Surrogate-model predictions

compound	space group	case	theory	result
InGaZnO4	P2/m	0 state of interstitially diffusing Ar, ordered crystalline	ML-estimated HSE06	migration barrier 1.01 eV
rhombohedral YOF	-	Y-site Fe with an adjacent Y vacancy, q = -2	ML-predicted r2SCAN	kinetic barrier to long-range diffusion 2.9 eV
ZrO2	P42/nmc	migration of interstitial Au, tetragonal, charge -1	ML-estimated r2SCAN	migration enthalpy 1.32 eV
BeO	-	Sr interstitial with charge +2, wurtzite	ML-estimated r2SCAN	migration barrier 1.58 eV